hexagonal Fe7Ge4 (P6_3/mmc, #194), (10-10) face by ML-r2SCAN => energy of oxygen adsorption with the regularized-restored SCAN (r²SCAN) functional -0.30 eV